Properties predicted by machine learning for possibly hypothetical materials (not calculations)

At the ML-r²SCAN with HSE06's shift level, a-Ti<sub>0.64</sub>Mg<sub>0.31</sub>La<sub>0.05</sub>O<sub>1.665</sub> (remark: a learned potential made the glass; this method failed a lab check) shows an estimated band gap energy by the Tauc method of 4.24 eV.
According to ML-r²SCAN with HSE06's shift, a-Ge<sub>0.54</sub>Ti<sub>0.46</sub>O<sub>2</sub> (remark: a learned potential made the glass; this method failed a lab check) has an estimated band gap energy by the Tauc method of 4.52 eV.
According to ML-r²SCAN with HSE06's shift, a-SiTiO<sub>x</sub>N<sub>y</sub> (Si:Ti = 69:31, O:N = 50:50) (remark: a learned potential made the glass; this method failed a lab check) has an estimated band gap energy by the Tauc method of 3.42 eV.
According to ML-r²SCAN with HSE06's shift, a-Si<sub>0.42</sub>K<sub>0.38</sub>P<sub>0.2</sub>O<sub>1.53</sub> (remark: a learned potential made the glass; this method failed a lab check) has an estimated band gap energy by the Tauc method of 6.42 eV.
At the ML-r²SCAN with HSE06's shift level, a-As<sub>16</sub>Se<sub>70</sub>Si<sub>14</sub> (remark: a learned potential made the glass; this method failed a lab check) shows an estimated band gap energy by the Tauc method of 1.80 eV.
According to ML-r²SCAN with HSE06's shift, a-Ge<sub>0.65</sub>Si<sub>0.19</sub>Ta<sub>0.16</sub>O<sub>2.08</sub> (remark: a learned potential made the glass; this method failed a lab check) has an estimated band gap energy by the Tauc method of 5.25 eV.
According to ML-r²SCAN with HSE06's shift, a-B<sub>0.94</sub>Si<sub>0.06</sub>O<sub>1.53</sub> (remark: a learned potential made the glass; this method failed a lab check) has an estimated band gap energy by the Tauc method of 8.05 eV.
According to ML-r²SCAN with HSE06's shift, a-Ge<sub>10</sub>P<sub>18</sub>S<sub>31</sub>Te<sub>41</sub> (remark: a learned potential made the glass; this method failed a lab check) has an estimated band gap energy by the Tauc method of 0.88 eV.